- Sc2TiGaBiS8 (Cc): ML-r²SCAN and r²SCAN+rVV10 static k value 30.5
- monoclinic Na2ZrNbSi2O8(PO4) (#9): ML-PBE0 static k value 12.1
- CsSrPO4 (Pnma): ML-r²SCAN static k value 9.0
- Ca3ZrTi2Sn3O15 (C2/c): ML-PBE0 static k value 29.0